CaSn(BO3)2 in R-3, Be on B's site, in the growth that favours it most
functional: ML-r2SCAN with HSE06 band edges
remark: further charges may be stable
defect formation energy at mid-gap: 1.04 eV

bilayer MgPtTeO6
functional: ML-r2SCAN+rVV10
remark: this method failed a lab check
energy per unit area required to separate the layers: 0.439 J/m²

Mg2CdS3 in C2/m
functional: ML-HSE06
predicted band gap Eg: 2.80 eV

CdGeBi2 in I-42d
functional: ML-r2SCAN
orientation-averaged linear expansion coefficient α(300 K): 8.0 ppm/K

amorphous SiO2/HfO2 gate stack with SrO_x dipole layer
functional: ML-r2SCAN
remark: a learned potential made the glass; this method failed a lab check; the HfO2 is largely crystalline
threshold voltage shift: -1.148 V

In0.625Ga0.375As0.1875P0.8125/GaSb interface, coherently strained to (001)-oriented InP
functional: ML-HSE06 with spin–orbit coupling
remark: this method failed a lab check
valence band lineup (In0.625Ga0.375As0.1875P0.8125 measured from GaSb): -1.05 eV

Li12Al7Zn11Ga4 in P-4m2, neutral Li vacancy, Li-rich
functional: ML-r2SCAN
defect formation enthalpy ΔHf: 0.68 eV

HfRh4(116) surface in I4/m
functional: ML-RPBE
E_ads(O) from RPBE: -0.52 eV

amorphous Fe51Nb49 oxynitride with 35% N
functional: ML-r2SCAN+rVV10
remark: a learned potential made the glass
formation energy per atom: -1.82 eV/atom

ThW6S8 in R-3
functional: ML-r2SCAN
electronic dielectric constant: 14.1

RuCuTe3 in Cmcm
functional: ML-r2SCAN
ΔHf: -0.13 eV/atom

Sr2Ge3O8(001) surface in C2/m, from the bulk band edges
functional: ML-r2SCAN+U
ionization potential: 4.29 eV

a-Mg0.27Al0.26In0.26Ga0.21O1.36
functional: ML-r2SCAN+rVV10
remark: a learned potential made the glass
modulus of elasticity in tension: 119 GPa

ScNi2 in I4/mmm
functional: ML-PBEsol with spin–orbit coupling
bulk resistivity at room temperature: 13.9 μΩ cm

KCdVO4(110) surface in Cmcm, from the bulk band edges
functional: ML-HSE06
ionization potential: 6.76 eV

W3La on a-HfSiO4
functional: ML-r2SCAN
remark: a learned potential made the glass
rigid work of separation: 1.95 J/m²

Li3AgCl4(120) surface in Pmn21
functional: ML-r2SCAN+rVV10
surface energy per unit area: 0.32 J/m²

phosphorus pentoxide(102) surface in P212121
functional: ML-r2SCAN
surface energy per unit area: 0.72 J/m²

Lu5Si3 on Si(001), with segregated Te
functional: ML-r2SCAN
interface energy per unit area: 0.70 J/m²

Li2ZnGeS4 in I-4
functional: ML-r2SCAN
average lattice thermal conductivity κL at 300 K without isotope scattering (Boltzmann transport equation, r2SCAN): 9.9 W/m·K

Ta2MnAl3 in P63/mmc, (0001) surface
functional: ML-r2SCAN+rVV10
surface energy per unit area: 2.47 J/m²

BaCa2Si3O9(100) surface in P-1, from the bulk band edges
functional: ML-HSE06
ionization potential: 7.03 eV

CaZnO2 in Cmcm
functional: ML-r2SCAN
remark: without LO-TO splitting
highest phonon wavenumber at q = 0 (without LO–TO splitting): 596 1/cm

C15H10CsNO5 in P21
functional: ML-r2SCAN+rVV10
predicted band gap Eg: 2.50 eV